Estimates from a network trained on simulations for real and hypothetical materials:

We ran ML-DFT (r2SCAN) on PtBiSi (R-3m) and found that its imaginary dielectric function ε2 (interband only) at 2 eV is 18.0.
When CeP2O7 (Pca21) is calculated with ML-r2SCAN and r2SCAN+rVV10, the highest LO frequency of the IR-active modes is 1275 cm^-1.
We ran ML-DFT (r2SCAN) on sodium strontium germanide (NaSr₂Ge₂) (P4/mbm) and found that its (ρλ)_max (worst transport axis) is 54 ×10⁻¹⁶ Ω m².
We ran ML-DFT (r2SCAN) on Y₉Zr₃In₁₂Pt₈ intermetallic (P6̄2m) and found that its reflectivity at 650 nm is 56.6 %.